| Formula | Symmetry | System | Method | Remark | Result |
|---|---|---|---|---|---|
| orthorhombic Ba3Y3Hf6N3O13 | Imm2, orthorhombic | pair of Ba_N and N_Ba antisite defects, charge: 0 | ML-r2SCAN | - | antisite pair formation energy (nearby sites) 7.9 eV |
| fcc platinum | - | isolated Co impurity | ML-r2SCAN | - | heat of solution ΔH_sol from the pure element -0.6 eV |
| ZrPdO4 | Pm | - | ML-HSE06 | - | estimated E_gap 2.1 eV |
| tetragonal yttrium niobate (YNbO4) | I41/amd, tetragonal | - | ML-r2SCANh | - | static k value 11 |
| amorphous Fe0.6Cu0.26Zr0.14 | - | - | ML-r2SCAN | a learned potential made the glass; the modulus is about 15% above a fully relaxed glass's | Young's modulus E 116 GPa |
| MgZn3O6 | C2/m | (010) surface, from the bulk band edges | ML-r2SCAN+U | - | valence band maximum below the vacuum level 5.6 eV |
| fcc copper | - | isolated Ni impurity | ML-r2SCAN | - | heat of solution ΔH_sol from the pure element 0.1 eV |
| cubic ordered MnGaCoSi0.5Ge0.5 | F-43m, cubic | - | ML-r2SCAN | - | ħω_p 4.2 eV |
| amorphous Zr0.66Nb0.27B0.07 | - | - | ML-r2SCAN | a learned potential made the glass | E_form 0.1 eV per atom |
| cubic rhodium (Rh) | Fm-3m, cubic | isolated Fe impurity | ML-r2SCAN | - | heat of solution ΔH_sol from the pure element -0.4 eV |
| PtCoO2/GaAs(100) Schottky contact | - | - | ML-r2SCAN | - | interface energy per unit area -1.7 J/m^2 |
| orthorhombic La3MgRuPt2Zn2 | Amm2, orthorhombic | - | ML-r2SCAN | - | estimated E_gap 0.0 eV |